Estimates for ideal, clean interfaces

- Fm-3m ThGe(100) on P-3m1 SrMg2As2(10-11): surrogate r²SCAN+rVV10 (remark: this method failed a lab check: work of separation) ideal work of separation (W$_{sep}$) 1.14 J/m^2
- MgPd (111) [Pm$\bar{3}$m] on SrHg (110) [Pm$\bar{3}$m]: surrogate r²SCAN+rVV10 ideal work of separation (W$_{sep}$) 2.11 J/m^2
- Pd$_{5}$B$_{2}$ (201) [C2/c] on Os (10$\bar{1}$1) [P6$_{3}$/mmc]: surrogate r²SCAN+rVV10 ideal work of separation (W$_{sep}$) 4.36 J/m^2
- P3121 GeO2(01-11) on I-42d CdSnAs2(110): surrogate r²SCAN+rVV10 ideal work of separation (W$_{sep}$) 1.54 J/m^2